{"compound": "(02-21) Ac6WO12 surface", "space_group": "R-3", "method": "ML-r²SCAN", "ionization potential [eV]": 4.8}
{"compound": "Nb12Co9Se6S5", "space_group": "P-1", "method": "ML-r²SCAN", "plasma frequency [eV]": 1.1}